BiSb7Te12 (No. 12), C substitutional on Sb (C_Sb) by ML-HSE06 (remark: further charges may be stable) => (0/-) CTL above the VBM 0.0 eV
Ba15ZrGa7Ni4 (Fmmm) by ML-r2SCAN => plasma energy 1.5 eV
crystalline ScBeN2 on an amorphous HfO2 substrate by ML-r2SCAN (remark: a learned potential made the glass) => unrelaxed Wad 3.3 J/m^2
RbAg2MgCl8 (No. 2) by ML-HSE06 => estimated band-gap energy 0.6 eV
YH2 on top of α-Ga2O3(0001) by ML-r2SCAN with HSE06 band edges (remark: this method failed a lab check) => Ec − EF at the interface 0.0 eV
Ce3ZnAlS7 (No. 173) by ML-r2SCAN => rigidity modulus 29 GPa
Hf3In3Pd3Pt8Rh (No. 119) by ML-r2SCAN => K0 204 GPa
iron trialuminide (No. 225), neutral Fe-site vacancy (V_Fe), Fe-rich chemical potentials by ML-r2SCAN => E_f 1.2 eV